Ti11Ni6Po2Ir6 (space group C2/c), neutral Ti vacancy, Ti-rich by ML-r2SCAN → defect formation energy 1.73 eV
CrTi7Sb3TeSe2 (space group P4mm) by ML-r²SCAN+D4 → estimated VBM–CBM gap 0.00 eV
scandium vanadate (space group I41/a), Si incorporated on the vanadium sublattice (Si_{V}) by ML-r²SCAN with HSE06 band edges (remark: further charges may be stable) → acceptor level (−/0) above E_v 0.94 eV
Mo3LiK3Se5 (space group P-1) by ML-r2SCAN → estimated VBM–CBM gap 1.25 eV
YInAg2O4 (space group P-3m1), missing Ag atom (VAg) by ML-r²SCAN with HSE06 band edges (remark: further charges may be stable) → acceptor level (−/0) above E_v 0.25 eV
Au3Ag5Si2 (space group Cm) by ML-PBEsol + SOC → bulk resistivity at room temperature 22.3 μΩ cm
TcNbTe (space group F-43m), (110) facet by ML-r²SCAN+rVV10 → surface formation energy 1.94 J/m^2
Pd2As (space group P-62m), (11-21) surface by ML-BEEF-vdW, on RPBE's structures → BEEF-vdW-computed energy of adsorption for CO -1.02 eV
ScSbO4 (space group P2/c), missing O atom (VO) by ML-r²SCAN with HSE06 band edges (remark: further charges may be stable) → acceptor level (−/0) above E_v 4.37 eV
Cd0.625Zn0.375Se/Al0.625In0.375As, coherently strained to (001)-oriented InP by ML-HSE06 + SOC (remark: this method failed a lab check) → CBO (second layer relative to the first layer) 0.61 eV
lithium tetrabromopalladate(II) (space group P1) by ML-r²SCAN+rVV10 (remark: without LO-TO splitting) → highest-frequency Γ mode without LO–TO splitting 336 cm-1
Sc/ZnO(000-1) interface by ML-r²SCAN with HSE06 band edges (remark: this method failed a lab check) → Schottky barrier height for electrons -0.10 eV
cubic Ge(100)/rhombohedral RbErS2(10-14) stack by ML-r²SCAN+rVV10 with HSE06 band edges (remark: 4f levels left out) → VBO (film relative to the substrate) 2.27 eV
DyGa8P2 (space group C2/m), (001) surface by ML-RPBE → ΔE_OH* (RPBE) -0.19 eV
NYO4 on single-layer WSe2 by ML-r²SCAN with hybrid band edges (remark: a learned potential made the glass; this method failed a lab check) → CBO (insulator relative to the semiconductor) 0.95 eV
TaN/AlGaN2(10-10) interface by ML-r²SCAN with HSE06 band edges (remark: this method failed a lab check) → Schottky barrier height for electrons 1.41 eV
Mo3Cu6O2 (space group I4/mmm) by ML-r²SCAN+rVV10 → estimated VBM–CBM gap 0.00 eV
Pm-3m BaNbO3(100) on F-43m GaN(110) by ML-r²SCAN+rVV10 (remark: this method failed a lab check) → work per unit area to separate the interface into two free surfaces 1.96 J/m^2
InMg2LiS4 (space group Cm), (11-1) facet by ML-r2SCAN → surface formation energy 0.58 J/m^2
AgTa on amorphous SiO2 by ML-r2SCAN (remark: a learned potential made the glass) → unrelaxed work of separation 0.45 J/m^2
In0.5Ga0.5As/In0.5Ga0.5As0.5625Sb0.4375 on GaSb(001) by ML-HSE06 + SOC (remark: this method failed a lab check) → VBO (first layer relative to the second layer) -0.15 eV
Sn4AsPO9 (space group C2/c) by ML-HSE06 → estimated VBM–CBM gap 3.13 eV
C9H3P3 (space group C2/c) by ML-r²SCAN+rVV10 → estimated VBM–CBM gap 2.57 eV
Fe3Co4Ge (space group P4/nmm), (110) surface by ML-r2SCAN → surface formation energy 2.26 J/m^2
PoTeSe (space group P213) by ML-r²SCAN+rVV10 → estimated VBM–CBM gap 0.70 eV
strontium zinc silicate (space group Fddd) by ML-HSE06 → estimated VBM–CBM gap 5.75 eV
interface between AuPt and HfO2 by ML-r2SCAN (remark: a learned potential made the glass) → unrelaxed work of separation 1.02 J/m^2
SnSiTe3 (space group C2/m), (001) surface, from the bulk band edges by ML-HSE06 → ionization potential (IP) 4.92 eV
Cr2Al2Se3S3 (space group P63mc) by ML-HSE06 → estimated VBM–CBM gap 1.86 eV
amorphous Si14Ge9Se53Te24 by ML-r²SCAN+D3 (remark: a learned potential made the glass) → formation energy per atom (ΔE_f) -0.17 eV atom⁻¹
non-crystalline GaSe4 by ML-r²SCAN+rVV10 (remark: a learned potential made the glass) → formation energy per atom (E_form) -0.23 eV atom⁻¹
elemental silver (space group Fm-3m), single silicon impurity atom by ML-r2SCAN → impurity solution energy relative to its pure element 0.88 eV